crystal  theory  remark  Young's modulus E [GPa]
B53Co35Ta12 glass  ML-r2SCAN meta-GGA  a learned potential made the glass; the modulus is about 15% above a fully relaxed glass's  246
Ag71Te15Ta11Se3 glass  ML-r2SCAN+rVV10  a learned potential made the glass  52.4
amorphous Zr72Si15Hf13 oxide  ML-r2SCAN+rVV10  a learned potential made the glass  129
Ge0.3Si0.2Te0.4S0.1 glass  ML-r2SCAN+rVV10  a learned potential made the glass  28.4
amorphous Sb17Te76Se7  ML-r2SCAN+rVV10  a learned potential made the glass  20.1
amorphous Ta53Ge47 oxide  ML-r2SCAN+rVV10  a learned potential made the glass  74
ZnO-In2O3-SiO2 glass (29.2 mol% SiO2 and 17 mol% In2O3, balance ZnO)  ML-r2SCAN+rVV10  a learned potential made the glass  90
Sb57Al43 glass  ML-r2SCAN+rVV10  a learned potential made the glass  51.6
amorphous Co57Cu29Zr8Mo6  ML-r2SCAN meta-GGA  a learned potential made the glass; the modulus is about 15% above a fully relaxed glass's  129
amorphous Ti79Zr21 oxynitride with 24% N  ML-r2SCAN+rVV10  a learned potential made the glass  150
amorphous Fe56B39Y5  ML-r2SCAN meta-GGA  a learned potential made the glass; the modulus is about 15% above a fully relaxed glass's  197
amorphous Si64Al20Mg16 oxide  ML-r2SCAN+rVV10  a learned potential made the glass  82
glassy Co63B30Nb7  ML-r2SCAN meta-GGA  a learned potential made the glass; the modulus is about 15% above a fully relaxed glass's  209
Ga2O3-SnO2-ZnO glass (33.3 mol% Ga2O3 and 28 mol% ZnO, balance SnO2)  ML-r2SCAN+rVV10  a learned potential made the glass  119
Co76N24 glass  ML-r2SCAN meta-GGA  a learned potential made the glass; the modulus is about 15% above a fully relaxed glass's  152
C0.57H0.43 glass (2.292 g/cc)  ML-r2SCAN+rVV10  a learned potential made the glass  301
glassy Co94P6  ML-r2SCAN meta-GGA  a learned potential made the glass; the modulus is about 15% above a fully relaxed glass's  157
Se62Ge21In17 glass  ML-r2SCAN+rVV10  a learned potential made the glass  23.0
TiO2-HfO2-Lu2O3 glass (45.1 mol% HfO2 and 9.9 mol% Lu2O3, balance TiO2)  ML-r2SCAN+rVV10  a learned potential made the glass  131
SiO2-Ta2O5-La2O3-Al2O3 glass (23.8 mol% Ta2O5, 9.8 mol% La2O3 and 6.3 mol% Al2O3, balance SiO2)  ML-r2SCAN+rVV10  a learned potential made the glass  73
amorphous Hf53Te37Co10 oxide  ML-r2SCAN+rVV10  a learned potential made the glass  85
Si0.87Al0.13O1.41N0.35 glass  ML-r2SCAN+rVV10  a learned potential made the glass  104
Co0.5Si0.1B0.4 glass  ML-r2SCAN meta-GGA  a learned potential made the glass; the modulus is about 15% above a fully relaxed glass's  220
Zn0.9Sr0.1O glass  ML-r2SCAN+rVV10  a learned potential made the glass  80